formula & theory & remark & energy of formation [eV atom⁻¹] \\
\hline
W–Ir–Zr glass (51 at.% W, 43 at.% Ir and 6 at.% Zr) & ML-r²SCAN & a learned potential made the glass & -0.01 \\